Properties predicted by machine learning.

When SrTiO3/Sr0.5Pb0.5Sn0.75Ge0.25O3 on AgNbO3(001) is calculated with an ML model of a dielectric-dependent hybrid + spin-orbit coupling (remark: this method failed a lab check), the valence band offset ΔE$_v$ (positive if lower in Sr$_{0.5}$Pb$_{0.5}$Sn$_{0.75}$Ge$_{0.25}$O$_3$) is -0.32 eV.